Within ML-r2SCAN, against HSE06's band edges, interstitial Ni in strontium titanium oxide (SrTiO₃) (space group Pnma) is found to have a trap depth of the deepest defect level, relative to the nearest band edge of 1.17 eV.
A C substitutional on N in Zr₃O₃N₂ (space group Cmcm) was studied in ML-r2SCAN, against HSE06's band edges, where its trap depth of the deepest defect level, relative to the nearest band edge equals 1.86 eV.
Within ML-r2SCAN, against HSE06's band edges, interstitial H in Sn₂O₅S (space group P4̄2₁c) is found to have a trap depth of the deepest defect level, relative to the nearest band edge of 2.15 eV.
Interstitial H in As4S5 (space group P21/m) was studied in ML-r2SCAN+rVV10, against HSE06's band edges, where its trap depth of the deepest defect level, relative to the nearest band edge equals 1.11 eV.